# Estimates from a network trained on simulations for materials that may not exist

With ML-r2SCAN+rVV10 with HSE06 band edges, we obtain for monolayer ZrSe2 on Tl(0001) (remark: this method failed a lab check) an electron barrier of 0.21 eV.
Calculations on amorphous Ga22Li7Te66Se5 with ML-r2SCAN+rVV10 (remark: a learned potential made the glass) yield a Young's modulus of 24.3 GPa.